Estimated by a model fitted to DFT

| crystal | functional | remark | work of separation [J/m²] |
|---|---|---|---|
| cubic PbTiO3(100)/cubic KZnF3(110) junction | ML-estimated r2SCAN+rVV10 | - | 1.17 |
| tetragonal CoPt(001)/tetragonal BaMoO4(112) junction | ML-estimated r2SCAN+rVV10 | this method failed a lab check: work of separation | 1.09 |
| fcc Cu(100)/cubic ScB12(100) junction | ML-estimated r2SCAN+rVV10 | - | 3.29 |
| tetragonal TaAs(103)/antifluorite Ir2P(111) junction | ML-estimated r2SCAN+rVV10 | - | 2.7 |
| AlB2-type YbSi2(10-11)/L12 Ni3Si(110) junction | ML-estimated r2SCAN+rVV10 | - | 3.56 |
| cubic Laves phase ZrW2(110)/monoclinic Nb2O5(100) junction | ML-estimated r2SCAN+rVV10 | this method failed a lab check: work of separation | 3.16 |
| CoAl(110) on BaWO4(001) (scheelite structure) | ML-estimated r2SCAN+rVV10 | this method failed a lab check: a work of adhesion's change between two substrates | 0.54 |
| β-Ta2N(10-10)/hexagonal NbB2(11-20) junction | ML-estimated r2SCAN+rVV10 | - | 4.2 |
| tetragonal MoO2(101)/D88 Ti5Si3(10-10) junction | ML-estimated r2SCAN+rVV10 | - | 4.01 |
| tetragonal Ta2Ni(110)/CuAu-type NbIr(101) junction | ML-estimated r2SCAN+rVV10 | - | 5.14 |
| C49 HfGe2(010)/orthorhombic V6Si5(010) junction | ML-estimated r2SCAN+rVV10 | - | 3.22 |
| cubic KHgF3(100)/orthorhombic CaTiO3(100) junction | ML-estimated r2SCAN+rVV10 | - | 1.59 |
| R-3m RbErS2(10-14) on F-43m GaAs(110) | ML-estimated r2SCAN+rVV10 | - | 0.52 |
| hexagonal Pt2B(0001)/L12 Ni3Si(111) junction | ML-estimated r2SCAN+rVV10 | - | 3.71 |
| monoclinic In2Ge2O7(010)/cubic CeO2(111) junction | ML-estimated r2SCAN+rVV10 | - | 1.15 |
| cubic FeRh(110)/olivine-type BeAl2O4(010) junction | ML-estimated r2SCAN+rVV10 | this method failed a lab check: work of separation | 1.47 |
| hexagonal Nb3S4(10-10)/hexagonal Ti2InN(0001) junction | ML-estimated r2SCAN+rVV10 | - | 2.99 |
| cubic ZnSe2(100)/tetragonal CaMoO4(101) junction | ML-estimated r2SCAN+rVV10 | - | 0.32 |
| cubic LuRh2(110)/cubic Ir3Ge7(110) junction | ML-estimated r2SCAN+rVV10 | - | 3.68 |
| cubic GaN(110)/tetragonal SnF4(001) junction | ML-estimated r2SCAN+rVV10 | - | 0.39 |
| Hf(0001) on top of PdSi(011) (MnP type) | ML-estimated r2SCAN+rVV10 | this method has passed no lab check, and failed one on pairs that react | 3.72 |
| P4/nmm SnO(001) on Fm-3m K2S(111) | ML-estimated r2SCAN+rVV10 | - | 0.19 |
| monoclinic MgV2O6(001)/cubic CeO2(111) junction | ML-estimated r2SCAN+rVV10 | - | 0.72 |
| tetragonal Hf2Si(101)/triclinic HfZrO4(101) [baddeleyite (-101)] junction | ML-estimated r2SCAN+rVV10 | this method failed a lab check: work of separation | 1.97 |
| hexagonal NbSi2(10-10)/orthorhombic HfGeTe4(010) junction | ML-estimated r2SCAN+rVV10 | this method failed a lab check: work of separation | 1.11 |
| body-centered cubic V(100)/tetragonal GeO2(100) junction | ML-estimated r2SCAN+rVV10 | this method failed a lab check: work of separation | 5.16 |
| hexagonal TiSe(10-10)/cubic Mo3Ga(100) junction | ML-estimated r2SCAN+rVV10 | - | 2.62 |
| tetragonal Zr2Ni(211)/tetragonal Pt2Si(101) junction | ML-estimated r2SCAN+rVV10 | - | 4 |
| cubic LuMg(110)/rhombohedral BaSiF6(11-20) junction | ML-estimated r2SCAN+rVV10 | this method failed a lab check: work of separation | 0.71 |
| trigonal IrGe4(0001)/orthorhombic BiTi8O7(010) junction | ML-estimated r2SCAN+rVV10 | - | 2.01 |
| cubic Si(100)/rhombohedral Bi2Te2Se(0001) junction | ML-estimated r2SCAN+rVV10 | - | 0.68 |
| cubic Laves phase YNi2(100)/α-Al(111) junction | ML-estimated r2SCAN+rVV10 | - | 3.38 |